Q: What does ML-r²SCAN give for a Pb₃Yb₄O₁₂(110) slab (P-1, #2) (from the bulk band edges)?
A: The ionization potential is 5.92 eV.

Q: What does ML-r²SCAN+rVV10 give for amorphous Zr47Si30Hf23 oxide (remark: a learned potential made the glass)?
A: The Young's modulus is 112 GPa.

Task: estimate the ML-r²SCAN result for Zr dissolved in Co (hcp) at 900 K.
Answer: free energy of segregation to grain boundaries -0.87 eV

Q: What does ML-r²SCAN give for a neutral zirconium vacancy (V_Zr) in PbBiZrNbO₇ (P4₁, #76) (Zr-rich)?
A: The formation energy is 13.29 eV.

Q: What does ML-r²SCAN+rVV10 give for Na₂MgSnS₄ (P2/m, #10)?
A: The hole mass is 1.19 m_e.

Q: What does ML-r²SCAN+rVV10 give for the (10-11) surface of Ba2YSe3 (P-3m1)?
A: The surface energy is 0.64 J/m2.

Task: estimate the ML model of the study of a defect (r²SCAN+rVV10, against HSE06's band edges) result for a platinum interstitial defect (Ptᵢ) in arsenic(II) sulfide (C2/c, #15) (remark: further charges may be stable).
Answer: defect's formation energy in mid-gap, under the growth that favours it 1.97 eV

Q: What does ML-r²SCAN with HSE06's shift give for amorphous As31Ge39Se30 (remark: a learned potential made the glass; this method failed a lab check)?
A: The predicted Tauc gap is 0.72 eV.

Q: What does ML-r²SCAN+rVV10 give for a-AlHfYOx (Al:Hf:Y = 71:22:7) (remark: a learned potential made the glass)?
A: The formation energy is -3.40 eV/atom.

Task: estimate the ML-r²SCAN result for Ba5Al12Tl8O35 (Pna21).
Answer: electronic permittivity 3.83

Q: What does an ML model of a learned potential give for a-LaTaGeOx (La:Ta:Ge = 48:39:13)?
A: The density is 6.09 g/cm³.

Q: What does ML-r²SCAN give for Ho₈Fe₃O₈Te (P4/mmm, #123)?
A: The shear modulus is 62 GPa.